Sn₁₄Mo₄RhBiO₄₀ (P1); ML-r2SCANh; ΔEf -1.79 eV per atom
SiAsTe (C2/m); ML-r2SCAN+rVV10; ΔEf -0.02 eV per atom
Ti₄MnCuGeAu (Cmm2); ML-r²SCAN; ΔEf -0.34 eV per atom
Pd₅CaC₃ (P3̄); ML-r²SCAN; ΔEf -0.13 eV per atom
Zr3W2GaC4 (P63/mmc); ML-r²SCAN; ΔEf -0.63 eV per atom
Hf₂SrO₅ (Cmc2₁); ML-r2SCAN+rVV10; ΔEf -3.71 eV per atom
HgMgFe₂ (F4̄3m); ML-r²SCAN; ΔEf 0.21 eV per atom
AuCu₇Ta₃MgSr₂ (P4̄2m); ML-r²SCAN; ΔEf 0.01 eV per atom
Bi₂Sr₈Sb₃ (Cmmm); ML-r²SCAN; ΔEf -1.12 eV per atom
SnTl₃Na₃Cl₈ (R3̄m); ML-r2SCAN+U+rVV10; ΔEf -1.51 eV per atom
Au₂Rh₃B₂ (P6₃/mmc); ML-r²SCAN; ΔEf -0.21 eV per atom
AsAlS₃ (P3̄m1); ML-r2SCAN+rVV10; ΔEf -0.58 eV per atom
Ti₃HfN₄ (P6₃/mmc); ML-r²SCAN; ΔEf -1.91 eV per atom
Ni4Pd2Ag (R-3m); ML-r²SCAN; ΔEf 0.09 eV per atom
GaN₂H₅F₂ (Aem2); ML-r2SCAN+rVV10; ΔEf -1.13 eV per atom
InHgAc₂ (P3̄m1); ML-r²SCAN; ΔEf -0.53 eV per atom
TiPtAuAl (F-43m); ML-r²SCAN; ΔEf -0.74 eV per atom
Rh₂Pt₄Ni₄Al₇ (Pmc2₁); ML-r²SCAN; ΔEf -0.84 eV per atom
ZnZr₄C₂Sb (P6̄m2); ML-r²SCAN; ΔEf -0.75 eV per atom
Y3Bi3NaZn2 (P-62m); ML-r²SCAN; ΔEf -0.65 eV per atom
SrCaGa2PdRh (Pnma); ML-r²SCAN; ΔEf -0.70 eV per atom
Cu₄RuCoY₃Si₆ (Cccm); ML-r²SCAN; ΔEf -0.67 eV per atom
Sn₂Sc₆N (Fm3̄m); ML-GGA-PBEsol; ΔEf -0.89 eV per atom
WOs₉V₃Al₄Sc₆ (P3̄m1); ML-r²SCAN; ΔEf -0.52 eV per atom